In2UMoO8 in Cmmm
functional: ML-r2SCAN+U
hole effective mass m<sub>h</sub>*: 5.1 m0

Hf-Ni-Ga compound HfNi<sub>3</sub>Ga in C2/c, #15, (001) slab
functional: ML-r²SCAN
surface energy per unit area: 2.05 J/m2

RbPuSeS in R3m, #160
functional: ML-r2SCAN+rVV10
average electron effective mass: 10.0 m0

tetragonal BaO<sub>2</sub>(110)/half-Heusler HoNiSb(110) interface
functional: ML-r2SCAN+rVV10
remark: this method failed a lab check
ideal work of separation (W<sub>sep</sub>): 1.67 J/m2

La<sub>x</sub>Y<sub>1−x</sub>InO<sub>3</sub> (x = 0.5)/LaAl<sub>x</sub>Sc<sub>1−x</sub>O<sub>3</sub> (x = 0.25) heterojunction grown on Ba<sub>0.5</sub>Pb<sub>0.5</sub>SnO<sub>3</sub>(001)
functional: an ML model of a dielectric-dependent hybrid + SOC
remark: this method failed a lab check
band offset CBM(LaAl<sub>0.25</sub>Sc<sub>0.75</sub>O<sub>3</sub>) − CBM(La<sub>0.5</sub>Y<sub>0.5</sub>InO<sub>3</sub>): 1.32 eV

Cs<sub>2</sub>BaHgSiTe<sub>5</sub> in Pnma, #62
functional: ML-r²SCAN
hole effective mass m<sub>h</sub>*: 1.12 m0

K3CuO2 in Pnnm, neutral K vacancy, K-rich
functional: ML-r2SCAN+U
ΔE<sub>f</sub>: 2.10 eV

Cd<sub>2</sub>Ge<sub>2</sub>PAs<sub>3</sub> in C2, #5, interstitial H atom
functional: an ML model of the study of a defect (r2SCAN+rVV10, against HSE06's band edges)
remark: further charges may be stable
defect formation energy for a midgap Fermi level, minimized over the allowed atomic chemical potentials: 1.32 eV

NbS<sub>2</sub>/1L-PtS<sub>2</sub> contact
functional: ML-r2SCAN+rVV10
work per unit area to rigidly separate the interface: 0.29 J/m2

lanthanum manganese oxide La<sub>2</sub>MnO<sub>4</sub> in P1, #1
functional: ML-r2SCAN+U
hole effective mass m<sub>h</sub>*: 6.2 m0

Sr<sub>3</sub>SnOSe<sub>4</sub> (010) in Cmc2<sub>1</sub>, #36, from the bulk band edges
functional: ML-HSE
E<sub>vac</sub> − E<sub>VBM</sub>: 5.43 eV

Sr-In-Lu compound SrIn<sub>3</sub>Lu in Cmcm, #63
functional: ML-r²SCAN
bare plasma frequency ω<sub>pl</sub>: 3.28 eV